# Learned estimates of DFT results for possibly hypothetical materials (not simulated directly)

We ran ML-r2SCAN+rVV10 with HSE06 band edges on the Pt(001)/YAlO$_3$(010) (orthorhombic perovskite type) interface and found that its Schottky barrier Φ$_n$ is 4.59 eV. We ran ML-DFT-HSE06 on the (111) surface of Sr2SiO4 (Fddd) (from the bulk band edges) and found that its ionization potential is 4.35 eV. When Ba4Si2Te5Se3 (P1) is calculated with ML-r2SCAN and r2SCAN+rVV10, the high-frequency relative permittivity is 6.01. We ran ML-DFT-PBEsol on WH (100) (Pmma, No. 51) and found that its surface energy γ is 2.16 J m⁻². When Ni$_{28}$Fe$_{31}$P$_{20}$Si$_{21}$ glass is calculated with ML-DFT-r2SCAN (remark: a learned potential made the glass), the formation energy E$_f$ is -0.24 eV/atom. We ran ML-DFT-r2SCAN on Ti$_3$NbMn$_8$ (P3m1, No. 156) and found that its predicted band gap is 0.00 eV. We ran ML-r2SCAN+rVV10 on LaAsTe(001) (Pnma) covered by Pb$_2$ZrTiO$_6$(110) (I4mm) [perovskite (100)] (remark: this method failed a lab check) and found that its work of separation (WoS) is 1.37 J m⁻². We ran ML-DFT-r2SCAN on Zn$_4$SbTe$_2$I (I-42m, No. 121) and found that its formation energy from the elements is -0.40 eV/atom.